Surrogate-model predictions

When P4mm PbTiO3(210) on Pnnm InS(010) is calculated with ML-predicted r2SCAN+rVV10, the work per unit area to separate the interface into two free surfaces is 1.12 J/m2.
When LaH2(111) [Fm-3m]/Pt2Si(101) [I4/mmm] is calculated with ML-predicted r2SCAN+rVV10, the work per unit area to separate the interface into two free surfaces is 3.23 J/m2.